ML-r2SCAN+rVV10 predicts that a neutral missing I atom in Tl<sub>4</sub>MgI<sub>6</sub> (space group P4/mnc, tetragonal) (in the iodine-rich limit) has a formation energy E<sub>f</sub> of 2.72 eV.
ML-r2SCAN+rVV10 predicts that K<sub>2</sub>TeSe<sub>2</sub> (space group R3m, rhombohedral) has a bulk modulus K of 20.7 GPa.
ML-r2SCAN+U predicts that Zn<sub>2</sub>FeVO<sub>6</sub> (space group R3, rhombohedral) (calculated at 300 K) has an isotopically pure lattice thermal conductivity of 3.04 W/mK.
ML-r2SCAN meta-GGA gives Zr5Mo (space group P4/mmm) a predicted bandgap energy of 0.00 eV.
ML-r2SCAN meta-GGA predicts that tantalum dissolved at low concentration in face-centered cubic Rh has an impurity solution energy relative to its pure element of -2.29 eV.
ML-r2SCAN+rVV10 predicts that cubic CdSe(110) on rhombohedral Sr<sub>3</sub>V<sub>2</sub>O<sub>8</sub>(01-12) (remark: this method failed a lab check) has a work of separation (WoS) of 0.70 J/m^2.
ML-r2SCAN meta-GGA gives Sr<sub>3</sub>Hf<sub>2</sub>O<sub>7</sub> (space group Pbcn, orthorhombic) (calculated at 300 K) an isotopically pure lattice thermal conductivity of 2.56 W/mK.
ML-r2SCAN+rVV10 predicts that Rb2Sr14Ge3Te9 (space group P2) has a formation energy per atom of -1.48 eV atom⁻¹.